Output of a DFT surrogate for real and hypothetical materials (not simulated directly):

Crystal  Space group  Functional  Result
ordered Hg0.75Cd0.25S  P-1, #2  ML-r2SCAN  low-frequency dielectric constant 19
Ta6Nb5Sb  Immm  ML-r2SCAN  incompressibility 188 GPa